About these data: all values are estimated by a machine-learned model of the named method and are neither calculated nor measured. Some random noise has been added.

Method: surrogate HSE06; property: pair binding energy; structure: an extra Ti atom between lattice sites immediately neighbouring As at a site normally held by O in orthorhombic Si2N2O (remark: all defects neutral); value: 4.02 eV.
The predicted pair binding energy for fluorite CaF2 with a single Cu atom replacing Ca sitting right next to As on the F sublattice (remark: all defects neutral), using surrogate HSE06, is 3.2 eV.
The surrogate HSE06 number for the binding energy (cost of moving the two defects far apart, all species neutral) of Ge containing interstitial Al and the W-on-Ge substitution as nearest neighbours is 2.02 eV.
The predicted binding energy (cost of moving the two defects far apart, all species neutral) for the Mo_Si substitutional defect as a nearest neighbour of Pd on the Si sublattice in silicon, using surrogate HSE06, is 0.84 eV.
If you need the pairwise binding energy for a pair of adjacent defects in rhombohedral LaAlO3 comprising one Mo atom in place of a host Al atom and interstitial Al (remark: all defects neutral), surrogate HSE06 gives 2.1 eV.
